Estimates, from a fitted model

Columns: ML-estimated elastic constant C44 [GPa]; ML-estimated Vickers hardness [GPa]
Sr2Mg2Zn3F14 | 34.9, 2.8
CoB2 | 146, 16
PRuO4 | 76, 12
Pb0.9Ge0.1 | 13.9, 0.50
Nb0.7Mo0.3 | 38.9, 2.9
W0.98Hf0.02S2 | 17.0, 6.7
TaK10N5 | 8.6, 1.6
Na1.8Li0.2O | 27.7, 2.4
Sr3Ga2Hf3O12 | 80, 12
TiSn | 55, 4.8
BN0.95Sb0.05 | 111, 33
Sr5Sb3O12F | 44.9, 5.1
cubic SnGe3O8 (No. 206) | 98, 15
Tl3SbSe3 | 8.5, 0.58
cubic VSc (No. 229) | 39.2, 1.9
PbICl | 12.2, 0.40